Calculated results with some random noise added

Calculations on the Al_Si-Ge_Si complex in α-quartz SiO2 with approximate HSE06 yield a pair binding energy for a Fermi level at mid-gap of -0.05 eV.